Crystal, Symmetry, System, Theory, γ_surf [J/m^2]
Li2Sr3Ge3, Cmcm, (111) surface, ML-r2SCAN+rVV10, 0.7
CuHfNb, "C2/m, No. 12", (010) surface, ML-r2SCAN, 2.1
AuSe3SnY, "Pnma, No. 62", (121) surface, ML-r2SCAN+rVV10, 0.5
B2Pt12Rh9SnV2, "I-42m, No. 121", (102) surface, ML-r2SCAN, 2.1
Sr3SnS4, Pm-3m, (111) surface, ML-r2SCAN+rVV10, 0.7
Co2CuIn15Mg9Sc6, "Immm, No. 71", (010) surface, ML-r2SCAN, 0.8
Al7Se, "Fm-3m, No. 225", (100) surface, ML-PBEsol, 0.7
HfTi2Zr, "I4/mmm, No. 139", (116) surface, ML-PBEsol, 1.9
Al2Au2O5Sr3, "I213, No. 199", (310) surface, ML-r2SCAN, 1.0
Sc3Zn2Ga3, Cmcm, (150) surface, ML-PBEsol, 1.4
Mn3NiSb3, "Pnma, No. 62", (010) surface, ML-r2SCAN, 0.8
Si21Zn3Zr40, "Pmma, No. 51", (001) surface, ML-r2SCAN, 1.9
Heusler MnPbRh2, -, (110) surface, ML-r2SCAN, 1.2
C8Y, "Fmmm, No. 69", (011) surface, ML-r2SCAN, 1.3
BN4U5, "Pmm2, No. 25", (011) surface, ML-r2SCAN, 1.7
PdGaBi2, P6/mmm, (21-30) surface, ML-r2SCAN+rVV10, 0.6